Machine-learning estimates, not calculations

According to surrogate HSE06, a defect pair of beryllium incorporated on the zinc sublattice and interstitial hydrogen in zinc blende ZnS [F-43m] (remark: shallow levels aren't counted) has a (+1/−1) CTL above the VBM of 2.28 eV.
At the ML-HSE06 level, S on O's site next to Te on O's site in monoclinic ZrO2 [P21/c] (remark: shallow levels aren't counted) shows a (+4/+2) CTL above the VBM of 1.66 eV.
According to ML-HSE06, a defect pair of selenium incorporated on the oxygen sublattice and interstitial hydrogen in quartz (silicon dioxide) [P3221] (remark: shallow levels aren't counted) has a (+2/+1) CTL above the VBM of 0.22 eV.
According to ML-estimated HSE06, interstitial Mn next to interstitial Ni in diamond cubic Si [Fd-3m] (remark: shallow levels aren't counted) has a (+1/0) CTL above the VBM of 0.94 eV.
According to ML-estimated HSE06, a defect pair of phosphorus incorporated on the oxygen sublattice and tellurium incorporated on the oxygen sublattice in MgO (magnesia) (remark: shallow levels aren't counted) has a (0/−1) CTL above the VBM of 3.23 eV.
According to ML-estimated HSE06, a defect pair of palladium incorporated on the silicon sublattice and tin incorporated on the germanium sublattice in zinc blende SiGe [F-43m] (atomically ordered alloy) (remark: shallow levels aren't counted) has a (+1/0) CTL above the VBM of 0.11 eV.
According to ML-estimated HSE06, a defect pair of silicon incorporated on the gallium sublattice and interstitial iron in GaN (gallium(III) nitride) (remark: shallow levels aren't counted) has a (+3/+2) CTL above the VBM of 0.35 eV.
According to ML-HSE06, a defect pair of phosphorus incorporated on the nitrogen sublattice and zirconium incorporated on the aluminum sublattice in AlN (aluminium nitride) (remark: shallow levels aren't counted) has a (+2/+1) CTL above the VBM of 0.42 eV.